Estimated by a model fitted to DFT

Within ML-estimated r2SCAN+rVV10, a tetragonal MoO2(100)/tetragonal TaAs(103) stack is found to have a work of separation of 0.8 J/m².
Within ML-estimated r2SCAN+rVV10, a cubic Fe(110)/cubic YIr2(110) stack is found to have a work of separation of 4 J/m².
Within ML-estimated r2SCAN+rVV10, a FeB-type ZrGe(110)/rock-salt ThSe(100) stack is found to have a work of separation of 1.6 J/m².
Fd-3m LaNi2(100) on Pm-3m YPt3(100) was studied in ML-estimated r2SCAN+rVV10, where its work of separation equals 3.8 J/m².
Pm-3m HoRh(110) on Ibam SiS2(100) was studied in ML-estimated r2SCAN+rVV10 (remark: this method failed a lab check: work of separation), where its work of separation equals 1.2 J/m².
Within ML-estimated r2SCAN+rVV10, Pm-3m ScRh3(100) on I-42m Cu2CdSnS4(001) (remark: this method failed a lab check: work of separation) is found to have a work of separation of 2.4 J/m².
Pm-3m PrHg(110) on P-62m TaN(10-11) was studied in ML-estimated r2SCAN+rVV10, where its work of separation equals 2.5 J/m².
an orthorhombic Ag3Sn(001)/tetragonal BaHI(001) stack was studied in ML-estimated r2SCAN+rVV10 (remark: this method failed a lab check: work of separation), where its work of separation equals 0.3 J/m².